Estimated by a model fitted to DFT

Q: What does ML-estimated r2SCAN give for the In_Hf-V_Hf pair in the -5 charge state in monoclinic HfO2?
A: The migration barrier is 2.27 eV.